Q: What does ML-r²SCAN+rVV10 with HSE06 band edges give for YH2(111) deposited on GeSb2Te4(0001) (remark: this method failed a lab check)?
A: The Schottky barrier to the conduction band is -0.22 eV.

Task: estimate the ML-r²SCAN+U result for BaNi2F6 (P-31m).
Answer: m_h 14.0 m_e